A nitrogen vacancy (V_{N}) in GaZr₃P₃N₁₀ [C2/c] was studied in ML-r²SCAN with HSE06 band edges (remark: further charges may be stable), where its transition level above valence band (0/-1) equals 2.81 eV.
Within ML-HSE, a fluorine-for-sulfur substitution (F_{S}) in CdAgLiSiS₄ [I-4] (remark: further charges may be stable) is found to have a transition level above valence band (0/-1) of 2.32 eV.
Within ML-HSE, a chlorine-for-oxygen substitution (Cl_{O}) in strontium peroxide [C2/c] (remark: further charges may be stable) is found to have a transition level above valence band (0/-1) of 2.07 eV.
A nitrogen-for-oxygen substitution (N_{O}) in Al₄SiO₈ [C2/m] was studied in ML-HSE (remark: further charges may be stable), where its transition level above valence band (0/-1) equals 2.14 eV.
Within ML-r²SCAN+rVV10 with HSE06 band edges, a lithium-for-zinc substitution (Li_{Zn}) in Zn₂MgTe₃ [Cc] (remark: further charges may be stable) is found to have a transition level above valence band (0/-1) of 0.11 eV.
As on S's site in Sb2Te2S [R-3m] was studied in ML-r²SCAN+rVV10 with HSE06 band edges (remark: further charges may be stable), where its transition level above valence band (0/-1) equals 0.00 eV.
Within ML-HSE, a nitrogen-for-oxygen substitution (N_{O}) in MoLa₂O₆ [I4₁/acd] (remark: further charges may be stable) is found to have a transition level above valence band (0/-1) of 1.49 eV.
A gallium antisite on the nickel site (Ga_{Ni}) in nickel gallate [P2₁/c] was studied in ML-DD-RSH-CAM (remark: further charges may be stable), where its transition level above valence band (0/-1) equals 5.27 eV.
Within ML-HSE, Al on Ti's site in TiO2 [P21/c] (remark: further charges may be stable) is found to have a transition level above valence band (0/-1) of 0.58 eV.
Within ML-r²SCAN with HSE06 band edges, a native phosphorus interstitial (Pᵢ) in indium phosphide [P6₃mc] (remark: further charges may be stable) is found to have a transition level above valence band (0/-1) of 1.14 eV.
Within ML-r²SCAN with HSE06 band edges, a native fluorine interstitial (Fᵢ) in LuTeO₃F [P2₁/m] (remark: further charges may be stable) is found to have a transition level above valence band (0/-1) of 1.35 eV.
Within ML-r²SCAN+rVV10 with HSE06 band edges, a cesium antisite on the silver site (Cs_{Ag}) in Ag₃CsTe₂ [C2/m] (remark: further charges may be stable) is found to have a transition level above valence band (0/-1) of 1.18 eV.
A fluorine-for-oxygen substitution (F_{O}) in tin(IV) selenite [P2₁/c] was studied in ML-r²SCAN with HSE06 band edges (remark: further charges may be stable), where its transition level above valence band (0/-1) equals 3.67 eV.
A lithium-for-zinc substitution (Li_{Zn}) in ZnSnB₂O₆ [R-3] was studied in ML-r²SCAN with HSE06 band edges (remark: further charges may be stable), where its transition level above valence band (0/-1) equals 1.06 eV.
A fluorine-for-oxygen substitution (F_{O}) in In₂MoO₁₀Te₂ [P2₁/c] was studied in ML-HSE (remark: further charges may be stable), where its transition level above valence band (0/-1) equals 3.67 eV.
Within ML-DD-RSH-CAM, Mn on Ge's site in CdGeP2 [I-42d] (remark: further charges may be stable) is found to have a transition level above valence band (0/-1) of 0.48 eV.
Within ML-HSE, a nitrogen-for-sulfur substitution (N_{S}) in palladium sulfide [P4₂/m] (remark: further charges may be stable) is found to have a transition level above valence band (0/-1) of 0.67 eV.
Within ML-r²SCAN, an aluminum-for-silicon substitution (Al_{Si}) in silica [P2₁/c] (remark: further charges may be stable) is found to have a transition level above valence band (0/-1) of 2.21 eV.
Within ML-r²SCAN+rVV10 with HSE06 band edges, a nitrogen-for-selenium substitution (N_{Se}) in InCdAgSe₃ [Cm] (remark: further charges may be stable) is found to have a transition level above valence band (0/-1) of 0.04 eV.
An aluminum antisite on the tellurium site (Al_{Te}) in Sn₃Ga₄Al₂Te₁₂ [P-4m2] was studied in ML-r²SCAN+rVV10 with HSE06 band edges (remark: further charges may be stable), where its transition level above valence band (0/-1) equals 0.52 eV.
Within ML-DD-RSH-CAM, a hydrogen interstitial defect (Hᵢ) in Pt₂Ba₅O₉ [P321] (remark: further charges may be stable) is found to have a transition level above valence band (0/-1) of 2.99 eV.
A lithium-for-cadmium substitution (Li_{Cd}) in ordered CdSe₀.₂₅S₀.₇₅ [Pmn2₁] was studied in ML-r²SCAN+rVV10 with HSE06 band edges (remark: further charges may be stable), where its transition level above valence band (0/-1) equals 0.25 eV.
Within ML-r²SCAN with HSE06 band edges, K on Ba's site in Ba2InO3F [P4/nmm] (remark: further charges may be stable) is found to have a transition level above valence band (0/-1) of 0.43 eV.
Within ML-DD-RSH-CAM, an oxygen-for-sulfur substitution (O_{S}) in magnesium sulfide [F-43m] (remark: further charges may be stable) is found to have a transition level above valence band (0/-1) of 5.42 eV.